ML estimates for materials that may not exist

When lutetium orthosilicate in No. 15 is calculated with ML-r2SCAN and HSE06, the intensity of the strongest infrared line is 829 km/mol.

When neutral V_Al in ScPdAl intermetallic in No. 62 (at the Al-rich extreme) is calculated with ML-r²SCAN, the net moment change is 0.00 μ_B.

When La₂RuIr₃ intermetallic in No. 194 is calculated with ML-r²SCAN, the ρλ product along the least favorable axis is 22.5 ×10⁻¹⁶ Ω m².

We ran ML-r²SCAN on Ba₂GaSn₂ intermetallic in No. 12 and found that its reflectivity at 550 nm is 47.0 %.